Surrogate-model predictions (not simulated directly):

According to ML-r²SCAN+rVV10, a-Si0.51Y0.49O0.914N0.56 (remark: a learned potential made the glass) has an E_form of -2.68 eV per atom.
According to ML-r²SCAN+rVV10, amorphous Bi81Al19 oxide (remark: a learned potential made the glass) has an E_form of -1.65 eV per atom.
At the ML-r²SCAN+rVV10 level, amorphous 28.4Ga2O3-50.7ZnO-20.9In2O3 (mol%) (remark: a learned potential made the glass) shows an E_form of -1.80 eV per atom.
At the ML-r²SCAN+rVV10 level, amorphous 62.7SiO2-29.2HfO2-8.1Nb2O5 (mol%) (remark: a learned potential made the glass) shows an E_form of -3.12 eV per atom.